ML estimates for materials that may not exist.

We ran ML-r²SCAN on tetragonal Cu1 Hf2 Pt3 (P4mm) and found that its ħω_p is 4.55 eV.

When trigonal C7 Co6 Os3 Sn1 (P-31m) is calculated with ML-r²SCAN, from the Fermi surface, the direction-averaged plasma frequency is 2.78 eV.

We ran ML-r²SCAN on tetragonal Ba2 Ge4 P1 Pt3 (P-4m2) and found that its ħω_p is 4.06 eV.

When tetragonal Fe1 Ge3 Th1 Ti1 (I41/amd) is calculated with ML-r²SCAN, the ħω_p is 2.05 eV.

We ran ML-r²SCAN on cubic Ag1 Fe1 Rh1 Sb1 (F-43m) and found that its ħω_p is 3.86 eV.

When orthorhombic Hg1 Ir2 Ta5 Zn14 (Amm2) is calculated with ML-r²SCAN, the ħω_p is 2.71 eV.

When rhombohedral C2 Hf2 La1 N2 Ta1 (R-3m) is calculated with ML-r²SCAN, the ħω_p is 4.89 eV.

We ran ML-r²SCAN on tetragonal As1 Si2 Zr5 (I4/mcm) and found that its ħω_p is 2.50 eV.

When monoclinic Br2 N2 Sr7 (C2/m) is calculated with ML-r²SCAN, the ħω_p is 1.74 eV.

We ran ML-r²SCAN on Sr3Ca2Pt (Immm) and found that its ħω_p is 2.79 eV.

We ran ML-r²SCAN on orthorhombic La1 Pd1 Si2 (Pnma) and found that its ħω_p is 2.99 eV.

We ran ML-r²SCAN on orthorhombic Hf1 Pd18 Sb6 Zn6 Zr12 (Cmm2) and found that its ħω_p is 2.13 eV.